Estimates for ideal, clean interfaces

Within ML-estimated r²SCAN+rVV10, Pnma LaGaO3(001) on Pnma SrSnO3(001) is found to have a work of separation of 3.04 J/m².
a Pm-3m YMg (100)/P2_1/c LaTaO4 (100) stack was studied in ML-estimated r²SCAN+rVV10 (remark: this method failed a lab check: work of separation), where its work of separation equals 1.82 J/m².
Within ML-estimated r²SCAN+rVV10, Ru (0001)/In2O3 (11−20) (corundum structure) (remark: this method failed a lab check: a work of adhesion's change between two substrates) is found to have a work of separation of 2.14 J/m².
a Fm-3m Co2MnSi (111)/I4_1md NbAs (103) stack was studied in ML-estimated r²SCAN+rVV10, where its work of separation equals 3.28 J/m².
Within ML-estimated r²SCAN+rVV10, a Pm-3m VTc (110)/R-3m TlBiS2 (01-12) stack (remark: this method failed a lab check: work of separation) is found to have a work of separation of 2.29 J/m².
P4/mmm MnPt(101) on I4/mmm HfH2(112) was studied in ML-estimated r²SCAN+rVV10, where its work of separation equals 2.86 J/m².
a P2_1/m NbSe3 (001)/C2/m Ni3Sn4 (20-1) stack was studied in ML-estimated r²SCAN+rVV10, where its work of separation equals 0.94 J/m².
La (111)/Ti2N (110) (anti-rutile structure) was studied in ML-estimated r²SCAN+rVV10 (remark: this method has passed no lab check, and failed one on pairs that react), where its work of separation equals 2.51 J/m².
F-43m AlAs(110) on P4mm BaTiO3(100) was studied in ML-estimated r²SCAN+rVV10, where its work of separation equals 1.04 J/m².
Cd(0001) on In2O3(11−20) (corundum structure) was studied in ML-estimated r²SCAN+rVV10 (remark: this method failed a lab check: a work of adhesion's change between two substrates), where its work of separation equals 0.89 J/m².
Within ML-estimated r²SCAN+rVV10, a Pa-3 MgTe2 (110)/Immm RbO (001) stack is found to have a work of separation of 0.4 J/m².
Pbcn V2C(111) on P42/mnm MgSb2O6(001) was studied in ML-estimated r²SCAN+rVV10 (remark: this method failed a lab check: work of separation), where its work of separation equals 4.88 J/m².